ML-r²SCAN+rVV10 with HSE06 band edges predicts that a La2SiO5(100)/cubic ZnS(110) heterostructure has a VBM of the film relative to the substrate of -1.52 eV.

ML-HSE06 + SOC predicts that Hg0.375Cd0.625S0.5625Te0.4375/Hg0.4375Mg0.5625S0.1875Se0.8125, coherently strained to (001)-oriented GaSb (remark: this method failed a lab check) has a VBM of the first layer relative to the second layer of 0.58 eV.

ML-r²SCAN+rVV10 with HSE06 band edges gives an YNiBi(110)/Na2Te(111) heterostructure, lattice match 2 a VBM of the film relative to the substrate of 2.50 eV.

ML-PBEsol+U gives ordered Sn0.75Ge0.25O (Pmn21, #31) (remark: without LO-TO splitting) a highest phonon wavenumber at q = 0 (without LO–TO splitting) of 635 1/cm.

ML-r²SCAN gives K6U3Mo3O20 (Iba2) a static εr of 21.1.

ML-r²SCAN predicts that amorphous Ta75Ge25 oxide (remark: a learned potential made the glass) has a static dielectric constant of 14.9.

ML-r²SCAN gives AuNF6 (Ia-3) an effective mass of a hole (m*h) of 2.88 m₀.

an ML model of a dielectric-dependent hybrid + SOC gives LaAl0.75Lu0.25O3/Ba0.5Pb0.5ZrO3 on GdScO3(001) (remark: this method failed a lab check) a CBM of the second layer relative to the first layer of -1.66 eV.